# Predictions of a model fitted to DFT for possibly hypothetical materials (not calculations)

Calculations on the PdTe₂/monolayer BiOCl contact with ML-r²SCAN+rVV10 with HSE06 band edges (remark: this method failed a lab check) yield an Ec − EF at the interface of 0.11 eV.
With ML-r²SCAN+rVV10 with HSE06 band edges, we obtain for the ZrSiSe/monolayer PtTe₂ contact (remark: this method failed a lab check) an Ec − EF at the interface of 0.92 eV.
Calculations on the Mo(111)/monolayer InSe contact with ML-r²SCAN+rVV10 with HSE06 band edges (remark: this method failed a lab check) yield an Ec − EF at the interface of 1.00 eV.
Calculations on the RuAl(110)/monolayer PtSe₂ contact with ML-r²SCAN+rVV10 with HSE06 band edges (remark: this method failed a lab check) yield an Ec − EF at the interface of 1.11 eV.
Calculations on the Zn(0001)/monolayer arsenene contact with ML-r²SCAN+rVV10 with HSE06 band edges (remark: this method failed a lab check) yield an Ec − EF at the interface of 0.64 eV.
With ML-r²SCAN+rVV10 with HSE06 band edges, we obtain for the Sn(100)/monolayer PdSe₂ contact (remark: this method failed a lab check) an Ec − EF at the interface of 0.69 eV.
Calculations on the HfSiS/monolayer MoSSe (Se side down) contact with ML-r²SCAN+rVV10 with HSE06 band edges (remark: this method failed a lab check) yield an Ec − EF at the interface of 1.17 eV.
Calculations on the TiC(100)/monolayer ZrS₂ contact with ML-r²SCAN+rVV10 with HSE06 band edges (remark: this method failed a lab check) yield an Ec − EF at the interface of 0.30 eV.
Calculations on the Pb(100)/monolayer α-In₂Se₃ (octahedral In down) contact with ML-r²SCAN+rVV10 with HSE06 band edges (remark: this method failed a lab check) yield an Ec − EF at the interface of -0.48 eV.
With ML-r²SCAN+rVV10 with HSE06 band edges, we obtain for monolayer SnSe2 on WSi2(110) (remark: this method failed a lab check) an Ec − EF at the interface of 0.11 eV.
With ML-r²SCAN+rVV10 with HSE06 band edges, we obtain for the Pd(100)/monolayer GaS contact (remark: this method failed a lab check) an Ec − EF at the interface of 1.15 eV.
With ML-r²SCAN+rVV10 with HSE06 band edges, we obtain for the Cu(100)/monolayer PbI₂ contact (remark: this method failed a lab check) an Ec − EF at the interface of -0.16 eV.